1. Bi2Br9Cs3 (P6_3/mmc, #194): ML-r2SCAN+rVV10 shifted to the HSE06 gap ordinary index no at 589 nm (E ⊥ c) 2.14
2. KAuO (I4/mmm): ML-r2SCAN+rVV10 shifted to the HSE06 gap ordinary index no at 589 nm (E ⊥ c) 2.16
3. Cl6KLiS (P312, #149): ML-r2SCAN shifted to the HSE06 gap + spin-orbit coupling ordinary index no at 589 nm (E ⊥ c) 2.15
4. CrFO3Sr2 (P4/nmm, #129): ML-r2SCAN+U shifted to the HSE06 gap ordinary index no at 589 nm (E ⊥ c) 1.89
5. K2O5Si2 (I4/m, #87): ML-r2SCAN shifted to the HSE06 gap ordinary index no at 589 nm (E ⊥ c) 1.53
6. As6BeGe2MgSn2 (I-4, #82): ML-r2SCAN shifted to the HSE06 gap ordinary index no at 589 nm (E ⊥ c) 4.27
7. Ag3Se3TaTe (R3m, #160): ML-r2SCAN+rVV10 shifted to the HSE06 gap ordinary index no at 589 nm (E ⊥ c) 2.73
8. AsCsMn (P4/nmm, #129): ML-r2SCAN+rVV10 shifted to the HSE06 gap ordinary index no at 589 nm (E ⊥ c) 3.46
9. FK5O16Si4Sm4 (I-4, #82): ML-r2SCAN shifted to the HSE06 gap ordinary index no at 589 nm (E ⊥ c) 1.75
10. Li8O6Sn (R-3, #148): ML-r2SCAN shifted to the HSE06 gap ordinary index no at 589 nm (E ⊥ c) 1.73
11. BiO6SnTa (P4_2nm, #102): ML-r2SCAN+U shifted to the HSE06 gap ordinary index no at 589 nm (E ⊥ c) 2.29
12. Nb2Rb2S9 (I4_1/acd, #142): ML-r2SCAN+rVV10 shifted to the HSE06 gap ordinary index no at 589 nm (E ⊥ c) 2.62